TiGa3/Si(111) metal-semiconductor junction, with As segregated at the interface by ML-r2SCAN with HSE06 band edges (remark: this method failed a lab check) -> Schottky barrier to the conduction band 0.34 eV
MgCdSiS4 (space group I-4) by ML-r2SCAN+rVV10 -> formation energy -1.02 eV atom⁻¹
MoTc (space group P-3m1), (10-11) surface by ML-r2SCAN+rVV10 -> work function 4.32 eV
ML ZrSe2/AuIn2(111) by ML-r2SCAN+rVV10 -> unrelaxed interfacial cleavage energy 0.57 J m⁻²
Zn2CO4 (space group P4122), Zn hopping between interstitial positions, ion charge: 2, path: the easiest by ML-r2SCAN on a learned potential's paths -> E_mig 0.22 eV
Ta (space group Im-3m), dilute-limit Cu incorporation by ML-DFT-r2SCAN -> heat of solution with respect to the pure elemental solute 0.69 eV
S22As59Te19 glass by ML-r2SCAN+D3 (remark: a learned potential made the glass) -> estimated band gap (tail states excluded) 1.31 eV
Ca4LaFe2MoO11 (space group Cm) by ML-r2SCAN+U and HSE06 -> low-frequency dielectric constant 32.5
BaMgMnS3 (space group Pnma) by ML-DFT-r2SCAN -> effective mass of electrons 0.98 m_0
amorphous SiO2/HfO2 interface modified by an oxide layer of 75 at.% Zr and 25 at.% Ca on a cation basis by ML-DFT-r2SCAN (remark: a learned potential made the glass; this method failed a lab check; the HfO2 is largely crystalline) -> ΔV_th -0.299 V
CaMn3Al9(10-1) slab (space group C2/m) by ML-BEEF-vdW, on RPBE's structures -> ΔE_ads of H* (DFT, BEEF-vdW) -0.37 eV
Ni(111)/Ta-terminated Ta2B(001) by ML-r2SCAN+rVV10 (remark: this method failed a lab check) -> separation work 5.38 J m⁻²
Y4Sc2Co51 (space group P63/mmc) by ML-DFT-r2SCAN -> estimated bandgap 0.00 eV
Cu2Sc3HfSe8 (space group R-3m) by ML-DFT-r2SCAN -> bulk modulus 70 GPa
Li2GaAlSe4 (space group I-4), temperature: 300 by ML-DFT-r2SCAN -> r2SCAN-BTE orientationally averaged lattice thermal conductivity at room temperature in the isotopically pure limit 10.5 W/m·K
ZrH16C13O6 (space group C2/m) by ML-GW (G₀W₀@r2SCAN) -> estimated bandgap 5.64 eV
Mo5Te(112) slab (space group Cmmm) by ML-DFT-r2SCAN -> work function 4.17 eV
47.1Al2O3–35.3MgO–17.6TiO2 glass (mol%) by ML-r2SCAN+rVV10 (remark: a learned potential made the glass) -> mass density ρ_m 3.18 g cm⁻³
CaZn2O3 (space group Cc), single Ca ↔ Zn site swap, charge: 0 by ML-DFT-r2SCAN -> antisite pair formation energy (nearby sites) 0.39 eV
Si0.52Sr0.48O1.031N0.326 glass by ML-DFT-r2SCAN (remark: a learned potential made the glass) -> formation energy -2.67 eV atom⁻¹
monolayer GaS on Pt(100) by ML-r2SCAN+rVV10 -> unrelaxed interfacial cleavage energy 1.28 J m⁻²
93ZrO2–7Ta2O5 glass (mol%) by ML-r2SCAN+rVV10 (remark: a learned potential made the glass) -> formation energy -3.57 eV atom⁻¹
junction between InGaSb (In content 25%) and AlSb, pseudomorphic on Al0.875Ga0.125Sb(001) by ML-HSE06 with spin–orbit coupling (remark: this method failed a lab check) -> valence band step from AlSb to In0.25Ga0.75Sb 0.52 eV
Tl3Ga12AgSe20 (space group Pmm2) by ML-r2SCAN+rVV10 -> elastic shear modulus 16.8 GPa
CsLaCaTe3 (space group Cmcm) by ML-r2SCAN+rVV10 -> elastic shear modulus 12.2 GPa
defect chalcopyrite ZnIn2Te4, V_In migration, ion charge: 2, path: the easiest by ML-r2SCAN+rVV10 on a learned potential's paths -> E_mig 1.22 eV
Ga-doped Ru at 600 K by ML-DFT-r2SCAN -> GB segregation free energy -0.53 eV
La5Rh2Ag (space group I4/mcm) by ML-DFT-r2SCAN -> formation energy -0.51 eV atom⁻¹
cubic ZrMo2(111) covered by C-type Pr2O3(100), coincidence cell 2 by ML-r2SCAN+rVV10 (remark: this method failed a lab check) -> ideal work of separation (W_sep) 2.59 J m⁻²
YAl4N5 (space group P63mc), neutral N-site vacancy (V_N), N-rich by ML-r2SCAN+rVV10 -> formation enthalpy 3.89 eV
HfMn on amorphous HfSiO4 by ML-DFT-r2SCAN (remark: a learned potential made the glass; this method failed a lab check) -> WF_eff 3.92 eV
Ba3Al5 (space group Cmcm), Al hopping between interstitial positions, path: the easiest by ML-r2SCAN on a learned potential's paths -> E_mig 0.66 eV